# Estimates from a network trained on simulations (not simulated directly)

an ML model of the study of a defect (r²SCAN+rVV10, against HSE06's band edges, with one trapped carrier's self-interaction removed) run on MgCdSe2 (space group P-4m2, No. 115), Na_Cd (remark: further charges may be stable) finished: defect's formation energy in mid-gap, under the growth that favours it = 0.63 eV
ML-r²SCAN+rVV10 with HSE06 band edges run on Bi2Se3 (space group C2/m, No. 12), As_Se, in the growth limit that most favours this defect (remark: further charges may be stable) finished: formation energy with Fermi level in mid gap = 0.82 eV
ML-r²SCAN+rVV10 with HSE06 band edges run on CaSn2F6 (space group P-1, No. 2), La_Ca, in the growth limit that most favours this defect (remark: further charges may be stable) finished: formation energy with Fermi level in mid gap = 0.43 eV
an ML model of the study of a defect (r²SCAN, against HSE06's band edges) run on TiO2 (space group I41/amd), interstitial H (remark: further charges may be stable) finished: defect's formation energy in mid-gap, under the growth that favours it = -0.49 eV
ML-r²SCAN with HSE06 band edges run on Ga3AlAs4 (space group P-43m, No. 215), Mg_Al, in the growth limit that most favours this defect (remark: further charges may be stable) finished: formation energy with Fermi level in mid gap = 0.33 eV
an ML model of the study of a defect (r²SCAN, against HSE06's band edges, with one trapped carrier's self-interaction removed) run on SiC (space group F-43m, No. 216), B_Si (remark: further charges may be stable) finished: defect's formation energy in mid-gap, under the growth that favours it = 1.89 eV
ML-r²SCAN with HSE06 band edges run on Al2CS (space group P-4m2, No. 115), H_i, in the growth limit that most favours this defect (remark: further charges may be stable) finished: formation energy with Fermi level in mid gap = 0.21 eV
an ML model of the study of a defect (r²SCAN+rVV10, against HSE06's band edges) run on Bi2MgS4 (space group C2/m, No. 12), Zr_Bi (remark: further charges may be stable) finished: defect's formation energy in mid-gap, under the growth that favours it = 0.41 eV
ML-r²SCAN with HSE06 band edges run on GaAs (space group F-43m), Ag on Ga's site, in the growth that favours it most (remark: further charges may be stable) finished: formation energy with Fermi level in mid gap = 1.20 eV
ML-r²SCAN with HSE06 band edges run on BaAl4S7 (space group Pmn21), N on S's site, in the growth that favours it most (remark: further charges may be stable) finished: formation energy with Fermi level in mid gap = 0.92 eV
ML-r²SCAN with HSE06 band edges run on Ba3SrZn2W2O12 (space group R3m, No. 160), Li_Sr, in the growth limit that most favours this defect (remark: further charges may be stable) finished: formation energy with Fermi level in mid gap = 1.23 eV
an ML model of the study of a defect (r²SCAN, against HSE06's band edges) run on Ga8BiAs7 (space group F-43m, No. 216), H_i (remark: further charges may be stable) finished: defect's formation energy in mid-gap, under the growth that favours it = 1.89 eV
an ML model of the study of a defect (r²SCAN, against HSE06's band edges) run on BPO4 (space group P3_121, No. 152), Cu_i (remark: further charges may be stable) finished: defect's formation energy in mid-gap, under the growth that favours it = 3.42 eV
an ML model of the study of a defect (r²SCAN, against HSE06's band edges) run on zinc-blende MgS, Sb_S (remark: further charges may be stable) finished: defect's formation energy in mid-gap, under the growth that favours it = 2.12 eV
ML-r²SCAN with HSE06 band edges run on CuVO3 (space group R-3, No. 148), Cl_O, in the growth limit that most favours this defect (remark: further charges may be stable) finished: formation energy with Fermi level in mid gap = 1.94 eV
an ML model of the study of a defect (r²SCAN, against HSE06's band edges) run on Al4BiSb3 (space group I-42m), interstitial H (remark: further charges may be stable) finished: defect's formation energy in mid-gap, under the growth that favours it = 1.54 eV